Machine-learning estimates, not calculations

Q: What does ML-predicted r2SCAN+rVV10 give for SrHCl(001) grown on LiF(100)?
A: The work of separation is 0.2 J/m².